AgMgPt2O6(010) (Cmmm), from the bulk band edges
functional: ML-hybrid DFT (HSE06)
ionization energy: 5.90 eV

CsSbH2Cl8 (P-1), interstitial Sb
functional: ML-r²SCAN+rVV10 with HSE06 band edges
remark: further charges may be stable
transition level above valence band (0/-1): 2.56 eV

Pt (111) [Fm-3m]/GdNbO4 (010) [C2/c] stack
functional: ML-r²SCAN+rVV10 with HSE06 band edges
remark: this method failed a lab check; 4f levels left out
electron barrier: 1.57 eV

CdSe/CdxMg1−xSe (x = 0.8125), coherently strained to (001)-oriented CdSe0.875Te0.125
functional: ML-HSE06 with spin–orbit coupling
remark: this method failed a lab check
hole barrier from the first layer into the second: 0.11 eV